Machine-learning estimates, not calculations

ML-estimated HSE06 run on zincblende gallium monophosphide, pair made of a Cl-for-P substitution and a Fe-for-Ga substitution finished: E_b for Cl_P (q = 0) + Fe_Ga (q = -1) -> (Cl_P-Fe_Ga) (q = -1) (positive if bound) = 0.64 eV
ML-estimated HSE06 run on monoclinic hafnium(IV) oxide, pair made of an In-for-Hf substitution and the Co interstitial finished: E_b for In_Hf (q = -1) + Coᵢ (q = +2) -> (In_Hf-Coᵢ) (q = +1) (positive if bound) = 0.78 eV
surrogate HSE06 run on baddeleyite (zirconium(IV) oxide), pair made of a C-for-O substitution and the Be interstitial finished: E_b for C_O (q = +6) + Beᵢ (q = +2) -> (C_O-Beᵢ) (q = +8) (positive if bound) = -1.53 eV
ML-estimated HSE06 run on 3C-carborundum (F4̄3m, #216), pair made of a Sb-for-C substitution and the K interstitial finished: E_b for E_F at the VBM (positive if bound) = -0.27 eV
surrogate HSE06 run on wurtzite gallium mononitride (P6₃mc, #186), pair made of a Li-for-Ga substitution and a Re-for-Ga substitution finished: E_b for neutral pair from neutral constituents (positive if bound) = 4.57 eV
ML-predicted HSE06 run on wurtzite ZnO (P63mc), Mg on Zn's site next to Sc on Zn's site finished: E_b for neutral pair from neutral constituents (positive if bound) = 0.02 eV
ML-HSE06 run on β-trisilicon tetranitride, pair made of a Hf-for-Si substitution and an Y-for-Si substitution finished: E_b for neutral pair from neutral constituents (positive if bound) = 0.24 eV
ML-estimated HSE06 run on monoclinic gallium sesquioxide, pair made of a P-for-Ga substitution and a Ga interstitial finished: E_b for P_Ga (q = +2) + Gaᵢ (q = +3) -> (P_Ga-Gaᵢ) (q = +5) (positive if bound) = -1.51 eV
ML-HSE06 run on low quartz (silicon(IV) oxide), pair made of a Sr-for-Si substitution and the Na interstitial finished: E_b for E_F at the VBM (positive if bound) = -0.36 eV
ML-predicted HSE06 run on CuAu-I ordered InGaAs₂, pair made of a Hf-for-In substitution and a Sc-for-Ga substitution, ordered alloy finished: E_b for Hf_In (q = +1) + Sc_Ga (q = 0) -> (Hf_In-Sc_Ga) (q = +1) (positive if bound) = 0.03 eV
ML-predicted HSE06 run on diamond cubic Si (Fd-3m), Au on Si's site next to O on Si's site finished: E_b for Au_Si (q = 0) + O_Si (q = +1) -> (Au_Si-O_Si) (q = +1) (positive if bound) = 2.02 eV
ML-predicted HSE06 run on θ-aluminum(III) oxide, pair made of the F interstitial and the N interstitial finished: E_b for E_F at the VBM (positive if bound) = 0.52 eV
ML-HSE06 run on zinc-blende SiGe (F-43m), Sn on Ge's site next to interstitial Li, an ordered alloy finished: E_b for E_F at midgap (positive if bound) = 0.09 eV
ML-predicted HSE06 run on 2H-aluminium nitride, pair made of a C-for-Al substitution and a P-for-Al substitution finished: E_b for C_Al (q = -2) + P_Al (q = 0) -> (C_Al-P_Al) (q = -2) (positive if bound) = 2.44 eV
surrogate HSE06 run on C (Fd-3m), Ag on C's site next to interstitial Ni finished: E_b for Ag_C (q = -2) + Niᵢ (q = 0) -> (Ag_C-Niᵢ) (q = -2) (positive if bound) = 3.31 eV
estimated HSE06 run on cubic diindium trioxide, pair made of a C-for-In substitution and a N-for-O substitution finished: E_b for E_F at the CBM (positive if bound) = 1.52 eV
ML-HSE06 run on zinc-blende InP (F-43m), C on P's site next to interstitial Co finished: E_b for C_P (q = -1) + Coᵢ (q = +2) -> (C_P-Coᵢ) (q = +1) (positive if bound) = 0.96 eV
ML-estimated HSE06 run on cubic gallium monoarsenide, pair made of the Cl interstitial and the Cl interstitial finished: E_b for E_F at the CBM (positive if bound) = 0.24 eV
estimated HSE06 run on HfZrO4 (Pc), Ca on Hf's site next to interstitial Be, an ordered alloy finished: E_b for Ca_Hf (q = 0) + Beᵢ (q = +2) -> (Ca_Hf-Beᵢ) (q = +2) (positive if bound) = 0.39 eV
ML-predicted HSE06 run on molybdenite (moly disulfide) (P6₃/mmc, #194), pair made of a F-for-S substitution and a Lu-for-Mo substitution finished: E_b for F_S (q = 0) + Lu_Mo (q = -1) -> (F_S-Lu_Mo) (q = -1) (positive if bound) = 0.89 eV
surrogate HSE06 run on zincblende zinc monosulfide, pair made of an As-for-S substitution and the N interstitial finished: E_b for E_F at midgap (positive if bound) = 0.17 eV